Output of a DFT surrogate.

- hexagonal AlFe(112̄8) surface (P6/mmm, hexagonal): ML-DFT (r2SCAN) WF 4.31 eV